Rough figures, taken from calculations and perturbed at random

## HfO2 (Pca21), F in place of one O atom next to a vacancy on the O site
approximate HSE06 results
+1/0 level below the conduction band minimum: 0.86 eV

## 4H-silicon carbide (P63mc), defect pair of a P dopant on a C site and a vanadium dopant on a Si site
approximate HSE06 results
Eb for P_C^{1+} + vanadium_Si^{1-} → (P_C-vanadium_Si)^{0} (positive if bound): 1.12 eV

## monoclinic ZrO2, one Y atom in place of a host Zr atom as a nearest neighbour of a single Ca atom replacing Zr
approximate HSE06 results
remark: the host may rearrange around Ca_Zr–Y_Zr(0); the host may rearrange around Ca_Zr–Y_Zr(-1)
transition level above valence band (0/-1): 0.83 eV

## HfZrO4 (Pc), Ga_Hf-Sc_Hf complex, an ordered alloy
approximate HSE06 results
remark: the host may rearrange around Ga_Hf–Sc_Hf(+1); a lower state of Ga_Hf–Sc_Hf(+1) may be missing; the host may rearrange around Ga_Hf(+1); the host may rearrange around Sc_Hf(+1)
binding energy (Fermi level at the host's own trapped hole's level): 0.95 eV

## Si-I, Zn substituting for Si adjacent to one B atom in place of a host Si atom
approximate HSE06 results
neutral complex dissociation energy: 0.68 eV